Estimates, from a fitted model

Columns: ML-estimated Debye characteristic temperature [kelvin]; ML-estimated thermal conductivity [W/(m K)]; ML-estimated enthalpy of formation [eV/atom]
KEuSb2 = 162 1.26 -0.9
CoTc = 484 46.1 -0.04
Mn2SnPd = 242 8.6 -0.33
Na2Pd3S4 = 241 2.76 -0.70
YCu2B2 (space group Fddd) = 448 37.7 -0.36
Co2Pr2In (space group P4/mbm) = 222 4.32 -0.26
CeMgNi4 (space group F-43m) = 330 2.88 -0.38
Hg0.1Tb0.9Os4P12 = 487 6.2 -0.61
Ti3Sb2Rh11 = 314 7.2 -0.58
Al0.14Ga0.86Sb = 273 12.0 -0.23
Sr0.14Ca0.86Al2Ge2 = 360 4.70 -0.45
LiBe13 = 1222 103 -0.06
TiGeTaN3 = 506 10.8 -1.1
Ti3Si (space group Pm-3n) = 421 13.5 -0.51
Co1.3Ni0.7As = 351 2.87 -0.28
Ge5Eu = 271 7.4 -0.31
Li2NbP2 = 414 8.1 -0.9
Lu0.3Sc0.7FeSi = 418 4.50 -0.67
GdHfNb = 200 11.4 -0.08
BRu3 = 439 17.7 -0.13
MnGe0.5Si0.5 = 518 7.0 -0.26
Pt5O2 = 228 18.5 -0.14
Rb2LiSb = 154 1.14 -0.53
Sr3SmSi = 181 0.74 -0.33